ML estimates (not calculations):

Si0.65625Ge0.34375/Si0.8125Ge0.1875 on Ge0.9Sn0.1(001) was studied in ML-HSE06+SOC (remark: this method failed a lab check), where its hole barrier from the first layer into the second equals 0.1 eV.

Within ML-r2SCAN+rVV10, BaTiO₃(100) [P4mm] covered by LuMg(110) [Pm-3m] (remark: this method failed a lab check) is found to have a work of separation of 2.8 J/m².

Within ML-r2SCAN meta-GGA, the PbTa–a-SiO₂ interface (remark: a learned potential made the glass) is found to have a unrelaxed work of separation of 0.1 J/m².

Ti3AuSb5 (Pnma) was studied in ML-r2SCAN+rVV10, where its estimated band gap equals 0.0 eV.

Within ML-r2SCAN meta-GGA, ordered Hf₀.₅Zr₀.₅TaGaO₆ (Pccm) (at T = 300 K) is found to have an isotopically pure lattice thermal conductivity of 6 W/(m K).

Hf-Zr-O-N glass (cation ratio Hf:Zr = 86:14, N/(N+O) = 0.46) was studied in ML-r2SCAN+rVV10 (remark: a learned potential made the glass), where its density equals 9.5 g/cm³.

Within ML-r2SCAN meta-GGA, AlSiHfMgOx glass (Al:Si:Hf:Mg = 43:32:18:7) (remark: a learned potential made the glass) is found to have a static dielectric constant of 8.

Within an ML model of a learned potential, amorphous S9Si4Se87 is found to have a density of 3.8 g/cm³.

Within ML-GGA-PBEsol, Ga₃Cu₂Ca₃ (Pnma) is found to have a phonon-limited resistivity at 300 K of 52 μΩ cm.

a Hf(0001)/YF₃(111) (β-YF3 structure) stack was studied in ML-r2SCAN+rVV10 (remark: this method failed a lab check), where its work of separation equals 1.2 J/m².

Within ML-r2SCAN+rVV10 with HSE06 band edges, an InGaN₂(010) [Pmc2₁] [wurtzite (10-10)]/Ag₂GeO₃(001) [P2₁2₁2₁] stack is found to have a valence offset (film less substrate) of 0.1 eV.

ordered Si₀.₅Ge₀.₅P₂H₂O₈ (P-1) was studied in ML-r2SCAN+rVV10, where its mean electron effective mass equals 0.7 m_e.